Ta2O5 (111) covered by Os (0001) | ML-r2SCAN+rVV10 | spacing: 1.94 Å
Ti-terminated Ti2AlC (0001) covered by Zr (0001) | ML-r2SCAN+rVV10 | spacing: 2.65 Å
Na(110) on SrF2(110) (fluorite structure) | ML-r2SCAN+rVV10 | spacing: 2.42 Å
MoN-terminated MoN (11−20) covered by Co (0001) | ML-r2SCAN+rVV10 | spacing: 1.90 Å
V-terminated VB2 (0001) covered by Ir (111) | ML-r2SCAN+rVV10 | spacing: 2.13 Å
LaInO3 (010) covered by Pd (001) | ML-r2SCAN+rVV10 | spacing: 1.73 Å
W(110) on SrHfO3(001) (orthorhombic perovskite structure) | ML-r2SCAN+rVV10 | spacing: 1.55 Å
N-terminated tungsten carbide-structured TaN (10−12) covered by Cd (0001) | ML-r2SCAN+rVV10 | spacing: 2.04 Å